Surrogate-model predictions for real and hypothetical materials (not first-principles results):

Task: estimate the ML-r2SCAN result for Zn0.73Zr0.15Nb0.12 glass (remark: a learned potential made the glass; the modulus is about 15% above a fully relaxed glass's).
Answer: Young's modulus 94 GPa

Task: estimate the ML-r2SCAN+rVV10 result for amorphous Ta0.76Nb0.13Si0.11O2.45 (remark: a learned potential made the glass).
Answer: Young's modulus 85 GPa